Surrogate-model predictions for possibly hypothetical materials

## In2AgAsS2 (space group I-4m2, #119), H interstitial (H_i)
ML-r2SCAN+rVV10 with HSE06 band edges results
remark: further charges may be stable
transition level above valence band (+1/0): 0.77 eV

## GaMg2AgTe4 (space group I-42m, #121), Ta at the Mg position (Ta_Mg)
ML-r2SCAN+rVV10 with HSE06 band edges results
remark: further charges may be stable
transition level above valence band (+1/0): 1.20 eV

## Zn3B2O6 (space group Pnnm, #58), Fe at the Zn position (Fe_Zn)
ML-r2SCAN with HSE06 band edges results
remark: further charges may be stable
transition level above valence band (+1/0): 2.72 eV

## Al4MgBaS8 (space group P-1, #2), As at the S position (As_S)
ML-DD-RSH-CAM results
remark: further charges may be stable
transition level above valence band (+1/0): 1.77 eV

## BeNd2SrO5 (space group Pna21, #33), O vacancy (V_O)
ML-DD-RSH-CAM results
remark: further charges may be stable; 4f levels left out
transition level above valence band (+1/0): 5.07 eV

## AlIn7P8 (space group F-43m, #216), Pd at the Al position (Pd_Al)
ML-HSE06 results
remark: further charges may be stable
transition level above valence band (+1/0): 0.17 eV

## Al2Ag2SeS3 (space group C2, #5), F at the Se position (F_Se)
ML-r2SCAN+rVV10 with HSE06 band edges results
remark: further charges may be stable
transition level above valence band (+1/0): 2.14 eV

## Nb7LaO19 (space group P321, #150), La self-interstitial (La_i)
ML-r2SCAN with HSE06 band edges results
remark: further charges may be stable
transition level above valence band (+1/0): 3.52 eV